Values estimated by a neural network for real and hypothetical materials (not first-principles results).

According to ML-HSE06+SOC, GaAs1−xPx (x = 0.125)/AlAs, strained to Al0.5Ga0.5As (001) (remark: this method failed a lab check) has a conduction band offset ΔEc (positive if lower in GaAs0.875P0.125) of 0.03 eV.
According to ML-r2SCAN, the (1 1 0) Ca3Y16Mg3Ni2Sn7 surface (C2/m, no. 12) has a WF of 3.12 eV.
At the ML-r²SCAN+rVV10 with HSE06 band edges level, K(110)/SnO(001) shows a ΦBn of -0.72 eV.
According to ML-r²SCAN+U, the (201) surface of Rb2ZnGe2O6 (C2221) (from the bulk band edges) has an ionisation energy of 6.38 eV.
At the ML-r²SCAN+rVV10 level, BaLa7SbAs5Se2 (P4mm, no. 99) shows a K0 of 67 GPa.
According to ML-r2SCAN, Hf2Ir6H (Fm-3m, no. 225) has an average linear thermal expansion coefficient at 300 K of 6.8 ppm/K.
According to ML-r2SCAN, amorphous SiO2/HfO2 with an oxide layer of 75% Ac and 25% Ba (remark: a learned potential made the glass; this method failed a lab check; the HfO2 is largely crystalline) has a change in threshold voltage of -0.826 V.
According to ML-r²SCAN and r²SCAN+rVV10, Sr9Sm2Te6Se6 (Pnna, no. 52) has a static dielectric constant κ of 12.1.
At the ML-r2SCAN level, Nd2MnO4 (R32, no. 155) shows a mh of 5.4 m_e.
At the ML-r2SCAN level, the PtZn/AlAs(001) interface shows an interfacial energy γ of 0.60 J/m².
At the ML-r2SCAN level, Li2Mo3S4 (Pmc21, no. 26) (remark: without LO-TO splitting) shows a highest-frequency Γ mode without LO–TO splitting of 463 1/cm.
At the ML-r²SCAN, quasi-harmonic to first order level, Mg2InAl2 (P4/mbm, no. 127) shows an αV/3 at 300 K (r2SCAN) of 21.2 ppm/K.